A fitted model's guesses for real and hypothetical materials

With ML-r2SCAN, we obtain for amorphous Si93Al7 oxynitride with 18% N (remark: a learned potential made the glass) a static dielectric constant of 4.72.